Rough figures, taken from calculations and perturbed at random

compound & space group & system & functional & remark & result \\
\hline
silicon & - & nearest-neighbour configuration of a single Co interstitial and Ge substituting for Si & approximate HSE06 & at or just beyond a band edge in HSE06 & +1/0 ionization level above the VBM 1.33 eV \\
monoclinic ZrO2 & - & Ga_Zr-Y_Zr pair & approximate HSE06 & the host may rearrange around Ga_Zr–Y_Zr(0) & transition level above valence band (0/-2) 1.2 eV \\
zinc-blende GaP & - & first-neighbour pair formed by the O-on-P substitution and the O-on-P substitution & approximate HSE06 & the host may rearrange around O_P–O_P(0) & location of ε(0/-2) above the valence band edge 2.57 eV \\
zinc-blende GaAs & F-43m & beryllium on the gallium site paired with copper on the gallium site & approximate HSE06 & - & transition level above valence band (-1/-2) 0.29 eV \\